# Properties predicted by machine learning (not calculations)

Ce(HSeO2)3 (R3m) | ML-r²SCAN+U and HSE06 | reflectance below the gap: 0.082
CaAs2O6 (P-31m) | ML-HSE06 hybrid DFT | reflectance below the gap: 0.081
CaSn(AlO3)2 (P1) | ML-r2SCAN meta-GGA | reflectance below the gap: 0.091
strontium calcium gold selenide (Sr4CaAu2Se8) (I4/mmm) | ML-r2SCAN meta-GGA | reflectance below the gap: 0.225
sodium lanthanum gold oxide (NaLa4AuO8) (Cmmm) | ML-HSE06 hybrid DFT | reflectance below the gap: 0.113
AlAgHg2Te3S (P3m1) | ML-r2SCAN meta-GGA | reflectance below the gap: 0.273
Ba3Sr3Si2O10 (Pnma) | ML-HSE06 hybrid DFT | reflectance below the gap: 0.080
La2SiON2Cl2 (I-4) | ML-r2SCAN meta-GGA | reflectance below the gap: 0.131
cesium gallium oxide (Cs3GaO3) (I4/mmm) | ML-r2SCAN meta-GGA | reflectance below the gap: 0.082
SrS2O6F2 (P-3) | ML-HSE06 hybrid DFT | reflectance below the gap: 0.0337
strontium calcium silver nitride (SrCaAg2N2) (P63) | ML-HSE06 hybrid DFT | reflectance below the gap: 0.220
sodium lithium calcium oxide (NaLiCa2O3) (R-3m) | ML-HSE06 hybrid DFT | reflectance below the gap: 0.072